Machine-learning estimates, not calculations

{"compound": "monoclinic HfO2", "space_group": "P21/c", "system": "As on O's site next to Sr on Hf's site", "method": "ML-estimated HSE", "remark": "shallow levels aren't counted", "transition level above valence band (+3/+1) [eV]": 2.25}